Surrogate-model predictions

## Al3Sc(111) on a SiO2(100) (rutile structure) substrate
surrogate r2SCAN+rVV10 results
remark: this method failed a lab check: a work of adhesion's change between two substrates
reversible work per unit area to separate the interface into two free surfaces: 0.43 J/m^2

## I4/mcm CuAl2(110) on P4/mmm K2PtCl4(100)
surrogate r2SCAN+rVV10 results
remark: this method failed a lab check: work of separation
work per unit area to separate the interface into two free surfaces: 0.43 J/m^2

## ZrB12(100) (Fm-3m) on top of LuRh2(100) (Fd-3m)
surrogate r2SCAN+rVV10 results
work per unit area to separate the interface into two free surfaces: 4.47 J/m^2

## RhSi(100) (P213) on top of VB2(10-12) (P6/mmm)
surrogate r2SCAN+rVV10 results
work per unit area to separate the interface into two free surfaces: 3.3 J/m^2